formula; method; remark; ΔEf [eV atom⁻¹]
49.6Ta2O5-45SiO2-5.4La2O3 glass (mol%); ML-r2SCAN; a learned potential made the glass; -2.99
55Al2O3-13.5Sc2O3-11.7La2O3-19.8SiO2 glass (mol%); ML-r2SCAN; a learned potential made the glass; -3.29
Si0.62Al0.26Sr0.12O1.548N0.135 glass; ML-r2SCAN; a learned potential made the glass; -2.86
Ge23Si25Se52 glass; ML-r²SCAN+D3; a learned potential made the glass; -0.19
Si0.62Ta0.2Y0.18O1.026N0.656 glass; ML-r2SCAN; a learned potential made the glass; -2.27
Ta0.51Si0.37Al0.12O1.679N0.344 glass; ML-r2SCAN; a learned potential made the glass; -2.57
85.1SiO2-10.9Al2O3-4Ta2O5 glass (mol%); ML-r2SCAN; a learned potential made the glass; -2.94
Si8As9S59Ga24 glass; ML-r²SCAN+D3; a learned potential made the glass; -0.53
Si0.52Y0.33Al0.15O1.153N0.405 glass; ML-r2SCAN; a learned potential made the glass; -2.72
amorphous Al67Si26Ta7 oxynitride with 21% N; ML-r2SCAN; a learned potential made the glass; -2.60
amorphous Se82Mg18 oxynitride with 9% N; ML-r2SCAN; a learned potential made the glass; -1.60
amorphous Ag50Al50 oxynitride with 37% N; ML-r2SCAN; a learned potential made the glass; -1.68
As11Ga15Te74 glass; ML-r²SCAN+D3; a learned potential made the glass; -0.03
La0.7Si0.3O1.241N0.272 glass; ML-r2SCAN; a learned potential made the glass; -3.07
Ti0.6Si0.29Al0.11O1.206N0.493 glass; ML-r2SCAN; a learned potential made the glass; -2.36
Ga35Si20Sb9Se22Te14 glass; ML-r²SCAN+D3; a learned potential made the glass; -0.23
As16S18Si9Se29Te28 glass; ML-r²SCAN+D3; a learned potential made the glass; -0.10
Ga31As18Se51 glass; ML-r²SCAN+D3; a learned potential made the glass; -0.43
Mg0.51Si0.35La0.14O0.93N0.327 glass; ML-r2SCAN; a learned potential made the glass; -2.52
amorphous As42Si6Se21S31; ML-r²SCAN+D3; a learned potential made the glass; -0.11
amorphous La59Si41 oxynitride with 13% N; ML-r2SCAN; a learned potential made the glass; -3.17
Sb19Ge13Ga18S50 glass; ML-r²SCAN+D3; a learned potential made the glass; -0.36
Si0.73Al0.27O1.073N0.528 glass; ML-r2SCAN; a learned potential made the glass; -2.25
amorphous Se59Al41 oxynitride with 27% N; ML-r2SCAN; a learned potential made the glass; -1.77